non-crystalline AsSbSe (atomic ratio As:Sb:Se = 9:11:80) by ML-r2SCAN with HSE06's shift (remark: a learned potential made the glass; this method failed a lab check) => estimated E_Tauc 1.34 eV
a-HfGe (atomic ratio Hf:Ge = 69:31) by ML-r2SCAN with HSE06's shift (remark: a learned potential made the glass; this method failed a lab check) => estimated E_Tauc 2.75 eV
non-crystalline Zr32.9La2.1O57.2N7.8 by ML-r2SCAN with HSE06's shift (remark: a learned potential made the glass; this method failed a lab check) => estimated E_Tauc 3.89 eV
amorphous Si78Ga22 oxide by ML-r2SCAN with HSE06's shift (remark: a learned potential made the glass; this method failed a lab check) => estimated E_Tauc 5.41 eV